Properties predicted by machine learning for possibly hypothetical materials:

formula	space group	system	functional	remark	formation energy (E_F = E_g/2) [eV]
tetragonal Ba1 La2 S5 Zn1	#140	K dopant on a Ba site (K_Ba), under the most favorable growth conditions for the defect	ML-r2SCAN with HSE06 band edges	further charges may be stable	-0.01